Estimated by a model fitted to DFT

| Formula | Symmetry | System | Functional | Remark | Result |
|---|---|---|---|---|---|
| 4H-carborundum | - | Ga_Si–Zn_C center | estimated HSE06 | - | pairing energy for EF = Ev + Eg/2 (positive = bound) 0.05 eV |
| sapphire (aluminum(III) oxide) | - | P_O–Si_Al center | ML-HSE06 | - | pairing energy for (P_O-Si_Al)[-2] formed from P_O[-1] + Si_Al[-1] (positive = bound) 1.1 eV |
| baddeleyite-type hafnium(IV) oxide | - | Lu_Hf–V_Hf center | ML-predicted HSE06 | shallow levels aren't counted | transition level ε(-3/-5) measured from the VBM 2.39 eV |
| Ga2O3 | C2/m | W migration by the interstitial mechanism, β-phase, charge +2 | ML-estimated r²SCAN | - | migration barrier 1.28 eV |
| HfZrO4 | Pc | C on Hf's site next to N on O's site, an ordered alloy | surrogate HSE06 | - | pairing energy for (C_Hf-N_O)[+7] formed from C_Hf[+2] + N_O[+5] (positive = bound) 3.67 eV |
| gallium(III) antimonide | - | C_Sb–Ga_Sb center | ML-predicted HSE06 | - | pairing energy for (C_Sb-Ga_Sb)[-2] formed from C_Sb[-1] + Ga_Sb[-1] (positive = bound) -0.12 eV |
| α-quartz SiO2 | P3221 | As on Si's site next to Nb on Si's site | ML-HSE06 | shallow levels aren't counted | transition level ε(-1/-2) measured from the VBM 6.94 eV |
| MgO | Fm-3m | Ga on Mg's site next to Hf on Mg's site | ML-predicted HSE06 | shallow levels aren't counted | transition level ε(+1/0) measured from the VBM 5.68 eV |
| gallium mononitride | - | Cl_N–Mn_Ga center | ML-HSE06 | - | pairing energy for (Cl_N-Mn_Ga)[+2] formed from Cl_N[+2] + Mn_Ga[0] (positive = bound) 0.59 eV |
| boron nitride | F-43m, #216 | migration of the Ge interstitial, zinc-blende, charge state +2 | ML-estimated HSE06 | - | migration barrier 2.62 eV |
| aluminium nitride | - | vacancy-assisted diffusion of substitutional C on N sites, charge state -2 | ML-predicted r²SCAN | - | migration barrier 4.47 eV |
| indium gallium zinc oxide | P2/m, #10 | La_Zn–Te_O center, an ordered alloy | ML-HSE06 | - | pairing energy for neutral defects (positive = bound) 0.18 eV |
| zinc monoxide | - | Re_Zn–K_i center | ML-predicted HSE06 | - | pairing energy for (Re_Zn-K_i)[+3] formed from Re_Zn[+2] + K_i[+1] (positive = bound) -0.94 eV |
| 2H-tungsten(IV) selenide | - | Be_W–Zn_W center | ML-HSE06 | - | pairing energy for (Be_W-Zn_W)[-3] formed from Be_W[-2] + Zn_W[-1] (positive = bound) 0.03 eV |
| elemental silicon | - | Cl_i–Fe_i center | ML-estimated HSE06 | - | pairing energy for (Cl_i-Fe_i)[0] formed from Cl_i[0] + Fe_i[0] (positive = bound) 0.7 eV |
| c-diindium trioxide | - | La_In–S_O center | ML-estimated HSE06 | shallow levels aren't counted | transition level ε(+2/0) measured from the VBM 1.68 eV |